Approximate values: calculated results with some random noise added.

The approximate r²SCAN with HSE06 band edges number for the hole barrier of crystalline Mo3WN4 on amorphous ZrO2 with 2 O/nm² between them (remark: a learned potential made the glass; doubtful) is 3.5 eV.
The hole barrier obtained with approximate r²SCAN with HSE06 band edges for the interface between Ag and Ge (111) is about 0.83 eV.
Density functional theory with approximate r²SCAN with HSE06 band edges puts the hole barrier for the interface between YGa and AlGaN$_{2}$ (000$\bar{1}$) (remark: this method failed its lab check) at 2.3 eV.
Turning to the interface between RuGa and ZnSe (110) (remark: this method failed its lab check), the approximate r²SCAN with HSE06 band edges hole barrier amounts to 1.8 eV.
The approximate r²SCAN+rVV10 with HSE06 band edges value of the hole barrier for monolayer SnS$_{2}$ on a Ta$_{2}$Se electrode (remark: this method failed a lab check: a barrier's change between two contacts, against spectra) is about 2.2 eV.
In the approximate r²SCAN+rVV10 with HSE06 band edges description of Ti$_{5}$Si$_{4}$ (001) (P4$_{1}$2$_{1}$2)/Ba$_{3}$In$_{2}$O$_{6}$ (001) (I4/mmm) (remark: this method failed a lab check: a barrier's change between two metals on one substrate), the hole barrier is 2.32 eV.
Next is the interface between Ti$_{2}$Cu$_{3}$ and 3C-SiC (100) (remark: this method failed its lab check), where approximate r²SCAN with HSE06 band edges puts the hole barrier at 2.47 eV.
At the approximate r²SCAN with HSE06 band edges level, the hole barrier for PtBi on SiGe(110) (remark: this method failed its lab check) is about -0.18 eV.
The approximate r²SCAN with HSE06 band edges result for the hole barrier of VRh3 on GaAs(110) (remark: this method failed its lab check) is 0.44 eV.
Result for InTe (110) (Fm$\bar{3}$m)/Ca$_{2}$Nb$_{2}$O$_{7}$ (110) (Fd$\bar{3}$m) (remark: this method failed a lab check: a barrier's change between two metals on one substrate), approximate r²SCAN+rVV10 with HSE06 band edges level, hole barrier: about 2.63 eV.
In the case of the interface between RhPb and ZnO (000$\bar{1}$) (remark: this method failed its lab check), the hole barrier from approximate r²SCAN with HSE06 band edges is about 2.68 eV.
With the approximate r²SCAN with HSE06 band edges functional, the hole barrier for the interface between CuAl$_{2}$ and AlGaN$_{2}$ (0001) (remark: this method failed its lab check) works out to 2.9 eV.
Our approximate r²SCAN with HSE06 band edges estimate of the hole barrier for the interface between Hf$_{2}$Si and α-Ga$_{2}$O$_{3}$ (0001) (remark: this method failed its lab check) is about 5.34 eV.
For the interface between Mo$_{2}$C and ZnSe (001) (remark: this method failed a lab check: a barrier's change between two contacts on one III–V crystal; this method failed a lab check: a barrier's change between two nitrides or other such compounds on Si or Ge), we find the approximate r²SCAN with HSE06 band edges hole barrier to be 1.48 eV.
Applied to monolayer MoTe$_{2}$ on an Ir (100) electrode (remark: this method failed a lab check: a barrier's change between two contacts, against spectra), approximate r²SCAN+rVV10 with HSE06 band edges gives the hole barrier as 0.6 eV.
For a system consisting of NbN (10$\bar{1}$0) (P$\bar{6}$m2)/KSmS$_{2}$ (10$\bar{1}$4) (R$\bar{3}$m) (remark: this method failed a lab check: a barrier's change between two metals on one substrate; 4f levels left out), the approximate r²SCAN+rVV10 with HSE06 band edges hole barrier is about 1.6 eV.
The short answer is that the approximate r²SCAN+rVV10 with HSE06 band edges hole barrier for P4/mmm MnPd(110) on Fm-3m CaF2(110) (remark: this method failed a lab check: a barrier's change between two metals on one substrate) is 6.1 eV.
